Br2 Cl2 K6 O1 in C2/m by ML-r2SCAN+rVV10 -> ΔH_f -1.8 eV per atom
Ga4 Nb2 Sc1 in I4/mmm by ML-r2SCAN -> ΔH_f -0.5 eV per atom
Br13 In4 Rb1 Ru1 in P42/mnm by ML-r2SCAN+rVV10 -> hole eff. mass 11 m_e
P-4m2 InGaP2(112) [zincblende (110)] on P4/nmm SrTiN2(001) by ML-r2SCAN+rVV10 with HSE06 band edges -> valence band offset of InGaP2 with respect to SrTiN2 -0.2 eV
FeRh deposited on a-HfO2, interfacial oxygen 4.5 nm⁻² by ML-r2SCAN (remark: a learned potential made the glass) -> unrelaxed work of adhesion 2.5 J m-2
Y2Al11Fe21Sn3 in Cmc21 by ML-r2SCAN, quasi-harmonic to first order -> direction-averaged linear expansion coefficient α_L(300 K) computed with the r2SCAN functional 11 ppm/°C
Ta1 V1 W6 in Cmmm by ML-r2SCAN, quasi-harmonic to first order -> direction-averaged linear expansion coefficient α_L(300 K) computed with the r2SCAN functional 5 ppm/°C
Hf1 Mg2 O6 V1 in P1 by ML-r2SCAN+U -> hole eff. mass 9 m_e
Ge5TeSe4 in Pm by ML-HSEsol -> ΔH_f -0.2 eV per atom
Br1 Li1 O3 U1 in Imma by ML-HSE06 (remark: without LO-TO splitting) -> highest optical phonon frequency at Γ 846 1/cm
Cu1 Ga1 Ni1 Sr1 in R3m by ML-r2SCAN -> bulk modulus B_0 66 GPa
WSi2 (110)/monolayer α-In2Se3 (tetrahedral In down) junction by ML-r2SCAN+rVV10 -> rigid work of separation 1.7 J m-2
Cu2 Ge1 S2 Te1 (101) in Cc by ML-r2SCAN+rVV10 -> E_vac − E_VBM 5.2 eV
As5 K2 Mo3 Rb3 in R3 by ML-HSE06 with spin-orbit coupling -> estimated band gap 0.5 eV
cubic Xe (111)/trigonal Te (10-10) heterostructure, coincidence cell 2 by ML-r2SCAN+rVV10 with HSE06 band edges -> valence band offset of Xe with respect to Te -3.5 eV
Fe (110)/monolayer ZrNCl junction by ML-r2SCAN+rVV10 -> rigid work of separation 0.4 J m-2
LaZrScSnSb2O12 in P-31c by ML-r2SCAN -> high-frequency dielectric constant ε_∞ 3.9
BS in P-3m1, N on S's site by an ML model of the study of a defect (r2SCAN, against HSE06's band edges) (remark: further charges may be stable) -> defect formation energy for a midgap Fermi level, minimized over the allowed atomic chemical potentials 1.9 eV
Na2NiH5 in P-3 by ML-r2SCAN -> bulk modulus B_0 29 GPa
orthorhombic Cu3Ge (100) on tetragonal FeF2 (101) by ML-r2SCAN+rVV10 (remark: this method failed a lab check) -> work of separation (WoS) 1.0 J m-2
As1 Ga1 Ge1 P3 Y1 Zn1 in P212121 by ML-B3LYP -> ΔH_f -0.6 eV per atom
O6 Pa1 Pb2 V1 (001) in P21/c, from the bulk band edges by ML-r2SCAN -> E_vac − E_VBM 3.8 eV
BiGaWO6 in P-31c by ML-r2SCAN -> static dielectric constant 68
Rh, Sn at infinite dilution by ML-r2SCAN -> impurity solution energy relative to its pure element -0.7 eV